{"formula": "Be(0001) in contact with C(111) (diamond structure)", "xc": "ML-r2SCAN+rVV10 with HSE06 band edges", "Schottky barrier height for electrons [eV]": 4.32}
{"formula": "Cu₃Au(111) in contact with ZrO₂(001) (baddeleyite structure)", "xc": "ML-r2SCAN+rVV10 with HSE06 band edges", "Schottky barrier height for electrons [eV]": 1.35}
{"formula": "Fe(110) in contact with Ca-terminated CaZrO₃(010) (orthorhombic perovskite structure)", "xc": "ML-r2SCAN+rVV10 with HSE06 band edges", "Schottky barrier height for electrons [eV]": 1.58}
{"formula": "Rh(001) in contact with La₂SiO₅(1̄01) (X1 oxyorthosilicate structure)", "xc": "ML-r2SCAN+rVV10 with HSE06 band edges", "Schottky barrier height for electrons [eV]": 3.17}
{"formula": "Ni(111) in contact with BN(0001) (layered boron nitride structure)", "xc": "ML-r2SCAN+rVV10 with HSE06 band edges", "Schottky barrier height for electrons [eV]": 3.14}
{"formula": "Nb(110) in contact with CdF₂(110) (fluorite structure)", "xc": "ML-r2SCAN+rVV10 with HSE06 band edges", "Schottky barrier height for electrons [eV]": -0.04}
{"formula": "CuPd(110) in contact with LaAlO₃(112̄0) (rhombohedral perovskite structure)", "xc": "ML-r2SCAN+rVV10 with HSE06 band edges", "Schottky barrier height for electrons [eV]": 1.96}
{"formula": "Pd(001) in contact with LiTaO₃(112̄0) (lithium niobate structure)", "xc": "ML-r2SCAN+rVV10 with HSE06 band edges", "Schottky barrier height for electrons [eV]": 1.93}
{"formula": "Ni(111) in contact with Bi₂O₃(010) (bismite structure)", "xc": "ML-r2SCAN+rVV10 with HSE06 band edges", "Schottky barrier height for electrons [eV]": 1.27}
{"formula": "W(110) in contact with CaWO₄(112) (scheelite structure)", "xc": "ML-r2SCAN+rVV10 with HSE06 band edges", "Schottky barrier height for electrons [eV]": 1.26}
{"formula": "Re(0001) in contact with CaTiO₃(001) (orthorhombic perovskite structure)", "xc": "ML-r2SCAN+rVV10 with HSE06 band edges", "Schottky barrier height for electrons [eV]": 0.17}
{"formula": "Ni(111) in contact with BaWO₄(101) (scheelite structure)", "xc": "ML-r2SCAN+rVV10 with HSE06 band edges", "Schottky barrier height for electrons [eV]": 2.50}